ML-r2SCAN on a learned potential's paths predicts that migration of the In interstitial in Hf2MnIn [P4/mmm] (path: the easiest) has a migration energy barrier of 0.39 eV.

ML-HSE06 on a learned potential's paths gives Sr migration by the vacancy mechanism in Sr2In6O11 [Pnnm] (charge: 2, path: the easiest) a migration energy barrier of 1.78 eV.

ML-r2SCAN on a learned potential's paths gives O migration by the vacancy mechanism in CdInTlO4 [P63/mmc] (charge: -2, path: the easiest) a migration energy barrier of 0.87 eV.

ML-r2SCAN on a learned potential's paths gives B migration by the interstitial mechanism in Mg8B5N10I [Imma] (charge: 3, path: the easiest) a migration energy barrier of 1.02 eV.

ML-r2SCAN on a learned potential's paths predicts that migration of the Ni interstitial in GaNi4As2 [C2] (path: the easiest) has a migration energy barrier of 0.68 eV.

ML-r2SCAN+rVV10 on a learned potential's paths predicts that S migration by the interstitial mechanism in NaCeAgS3 [P21/m] (path: the easiest) has a migration energy barrier of 0.66 eV.

ML-r2SCAN+rVV10 on a learned potential's paths gives Hg migration by the vacancy mechanism in HgTe [F-43m] (path: the easiest) a migration energy barrier of 0.90 eV.

ML-r2SCAN on a learned potential's paths gives O vacancy (Va_O) diffusion in Ca3Mn2O7 [I4/mmm] (ion charge: -2, path: the easiest) a migration energy barrier of 0.95 eV.

ML-r2SCAN on a learned potential's paths predicts that O vacancy (Va_O) diffusion in Ge3TiO8 [P-1] (ion charge: -2, path: the easiest) has a migration energy barrier of 1.31 eV.

ML-HSE06 on a learned potential's paths gives Ag vacancy (Va_Ag) diffusion in Cs2Ag2GeS4 [Fddd] (ion charge: 1, path: the easiest) a migration energy barrier of 0.87 eV.

ML-r2SCAN on a learned potential's paths gives Fe vacancy (Va_Fe) diffusion in MoFe3 [P63/mmc] (path: the easiest) a migration energy barrier of 1.08 eV.

ML-r2SCAN on a learned potential's paths predicts that migration of the Zn interstitial in HfFe4Zn [F-43m] (path: the easiest) has a migration energy barrier of 0.35 eV.

ML-r2SCAN on a learned potential's paths gives La vacancy (Va_La) diffusion in FeLa7 [P-4m2] (path: the easiest) a migration energy barrier of 0.39 eV.

ML-r2SCAN on a learned potential's paths predicts that Ru migration by the vacancy mechanism in MoRu7 [P-6m2] (path: the easiest) has a migration energy barrier of 2.14 eV.

ML-HSE06 on a learned potential's paths predicts that Zn vacancy (Va_Zn) diffusion in anti-bixbyite Zn3N2 (ion charge: 2, path: the easiest) has a migration energy barrier of 0.75 eV.

ML-HSE06 on a learned potential's paths predicts that Mo vacancy (Va_Mo) diffusion in MgMoO4 [I41/amd] (ion charge: 3, path: the easiest) has a migration energy barrier of 1.73 eV.

ML-r2SCAN+U on a learned potential's paths predicts that migration of the Mg interstitial in Mg2SiO4 [I41/acd] (ion charge: 2, path: the easiest) has a migration energy barrier of 0.69 eV.

ML-r2SCAN on a learned potential's paths gives C migration by the vacancy mechanism in NbTa3C4 [I4/mmm] (path: the easiest) a migration energy barrier of 3.04 eV.

ML-r2SCAN on a learned potential's paths predicts that Ca vacancy (Va_Ca) diffusion in Ca2Pt2Sn [C2/c] (path: the easiest) has a migration energy barrier of 1.02 eV.

ML-r2SCAN on a learned potential's paths gives migration of the Li interstitial in LiNbO3 [R3c] (ion charge: 1, path: the easiest) a migration energy barrier of 0.77 eV.

ML-r2SCAN on a learned potential's paths predicts that Pt vacancy (Va_Pt) diffusion in Fe4Co3Pt [Im-3m] (path: the easiest) has a migration energy barrier of 2.29 eV.

ML-HSE06 on a learned potential's paths predicts that Mg migration by the interstitial mechanism in Mg2InNbO6 [R3] (charge: -1, path: the easiest) has a migration energy barrier of 2.00 eV.

ML-HSE06 on a learned potential's paths gives Li migration by the vacancy mechanism in Li8TaSb7O24 [R3] (charge: 1, path: the easiest) a migration energy barrier of 1.44 eV.

ML-r2SCAN on a learned potential's paths gives Be vacancy (Va_Be) diffusion in BeGeN2 [Pna21] (ion charge: 2, path: the easiest) a migration energy barrier of 2.21 eV.